Surrogate-model predictions

the CuMnAs (100)/NaRhO2 (10-14) interface was studied in estimated r2SCAN+rVV10 (remark: this method failed a lab check: work of separation), where its work per unit area to separate the interface into two free surfaces equals 2.22 J/m².
the LaPb3 (100)/hafnium (10-10) interface was studied in estimated r2SCAN+rVV10, where its work per unit area to separate the interface into two free surfaces equals 2.31 J/m².
Within estimated r2SCAN+rVV10, R-3m B6As(10-11) on C2/m HgCdO2(11-1) is found to have a work per unit area to separate the interface into two free surfaces of 2.33 J/m².
the palladium monotelluride (0001)/lithium hydroxide (001) interface was studied in estimated r2SCAN+rVV10 (remark: this method failed a lab check: work of separation), where its work per unit area to separate the interface into two free surfaces equals 0.23 J/m².
Within estimated r2SCAN+rVV10, the Cu3Al (021)/chromium (110) interface is found to have a work per unit area to separate the interface into two free surfaces of 3.54 J/m².
the triclinic HZO (001) [baddeleyite (001)]/iron disilicide (010) interface was studied in estimated r2SCAN+rVV10, where its work per unit area to separate the interface into two free surfaces equals 1.25 J/m².
the calcium monophosphide (10-10)/Bi2Al4O9 (010) interface was studied in estimated r2SCAN+rVV10, where its work per unit area to separate the interface into two free surfaces equals 1.54 J/m².
Within estimated r2SCAN+rVV10, the manganese aluminum (001)/LaRh2 (100) interface is found to have a work per unit area to separate the interface into two free surfaces of 3.69 J/m².
Within estimated r2SCAN+rVV10, the zirconium monosilicide (001)/zinc telluride (110) interface (remark: this method failed a lab check: work of separation) is found to have a work per unit area to separate the interface into two free surfaces of 1.05 J/m².
Fm-3m HgPo(100) on Cmcm V2B3(111) was studied in estimated r2SCAN+rVV10, where its work per unit area to separate the interface into two free surfaces equals 1.61 J/m².
Within estimated r2SCAN+rVV10, the ZrMo2 (111)/calcium hydride chloride (001) interface (remark: this method failed a lab check: work of separation) is found to have a work per unit area to separate the interface into two free surfaces of 0.62 J/m².
Within estimated r2SCAN+rVV10, iridium (001) on hafnium disilicide (101) (C49 type) (remark: this method has passed no lab check, and failed one on pairs that react) is found to have a reversible work per unit area to separate the interface into two free surfaces of 5.13 J/m².
the SrZnF4 (101)/tantalum borate (100) interface was studied in estimated r2SCAN+rVV10, where its work per unit area to separate the interface into two free surfaces equals 1.48 J/m².
Within estimated r2SCAN+rVV10, the HgIn (10-14)/tantalum (100) interface is found to have a work per unit area to separate the interface into two free surfaces of 2.75 J/m².
the lead (100)/TaRu (101) interface was studied in estimated r2SCAN+rVV10, where its work per unit area to separate the interface into two free surfaces equals 2.25 J/m².
the BaB2Se6 (001)/trigonal silicon nitride (10-10) interface was studied in estimated r2SCAN+rVV10, where its work per unit area to separate the interface into two free surfaces equals 0.84 J/m².
Within estimated r2SCAN+rVV10, Fdd2 Au2O3(110) on F-43m AlP(110) is found to have a work per unit area to separate the interface into two free surfaces of 3.92 J/m².
Within estimated r2SCAN+rVV10, strontium (111) on lithium niobate (11−20) (lithium niobate type) (remark: this method failed a lab check: a work of adhesion's change between two substrates) is found to have a reversible work per unit area to separate the interface into two free surfaces of 1.51 J/m².
Within estimated r2SCAN+rVV10, the YZn (110)/Ti9Se2 (100) interface is found to have a work per unit area to separate the interface into two free surfaces of 2.81 J/m².
I4/m Nb4N5(100) on P-3m1 Ge2As2Te5(0001) was studied in estimated r2SCAN+rVV10 (remark: this method failed a lab check: work of separation), where its work per unit area to separate the interface into two free surfaces equals 1.13 J/m².
the molybdenum diselenide (0001)/copper selenophosphate (010) interface was studied in estimated r2SCAN+rVV10, where its work per unit area to separate the interface into two free surfaces equals 0.26 J/m².
Within estimated r2SCAN+rVV10, the niobium arsenide (001)/tantalum triselenide (10-2) interface is found to have a work per unit area to separate the interface into two free surfaces of 2.7 J/m².
Within estimated r2SCAN+rVV10, Fm-3m Au(111) on Fd-3m LuRh2(100) is found to have a work per unit area to separate the interface into two free surfaces of 3.25 J/m².
Within estimated r2SCAN+rVV10, barium (110) on indium oxide (01−12) (corundum structure) (remark: this method failed a lab check: a work of adhesion's change between two substrates) is found to have a reversible work per unit area to separate the interface into two free surfaces of 2.56 J/m².